# Approximate values from a learned model for materials that may not exist (not first-principles results)

We ran ML-r²SCAN on trigonal ZrLaSbO₆ (space group P3̄1c) (remark: without LO-TO splitting) and found that its highest-frequency Γ mode without LO–TO splitting is 688 cm⁻¹.
When Ga₄₅Ge₃₇S₁₈ glass is calculated with an ML model of a learned potential, the mass density ρm is 4.5 g cm⁻³.
We ran ML-r²SCAN+rVV10 on monolayer SnO on Au(110) and found that its unrelaxed work of separation W_sep is 1.2 J m-2.
When a LuPd(100)/BAs(111)B stack is calculated with ML-r²SCAN+rVV10 (remark: this method failed a lab check), the ideal work of separation is 3.0 J m-2.
We ran ML-r²SCAN+rVV10 on P₃₇As₃₂Ge₂₈Sb₃ glass (remark: a learned potential made the glass) and found that its material density is 4.2 g cm⁻³.
We ran ML-r²SCAN+rVV10 on orthorhombic Sr₄GeTe₅ (space group Fdd2) and found that its hole mass is 1.5 m_e.
We ran ML-r²SCAN on triclinic Mo₂Cu₃Sc₃Ba₃S₁₆ (space group P1̄) (at T = 300 K) and found that its κ_lat without phonon-isotope scattering is 1.2 W/(m·K).
We ran ML-r²SCAN on triclinic CaUO₈Te₂ (space group P1̄) and found that its shear modulus is 26 GPa.
When the hexagonal Sn₈Co(101̄2) surface (space group P6̄2m) is calculated with ML-r²SCAN, the work function is 4.2 eV.
We ran ML-r²SCAN on Ca13Rh3 (space group P42/ncm) and found that its average linear thermal expansion coefficient at room temperature is 16 10⁻⁶/K.
We ran ML-r²SCAN on trigonal SbP₇H₂₄Au₄ (space group P3̄m1) (remark: without LO-TO splitting) and found that its highest-frequency Γ mode without LO–TO splitting is 2757 cm⁻¹.
When the InₓAl₁₋ₓAs (x = 0.1875)/ZnₓMg₁₋ₓSe (x = 0.5) heterojunction on a (001) GaP substrate is calculated with ML-HSE06 + spin-orbit coupling (remark: this method failed a lab check), the VBO (In₀.₁₈₇₅Al₀.₈₁₂₅As relative to Zn₀.₅Mg₀.₅Se) is 1.1 eV.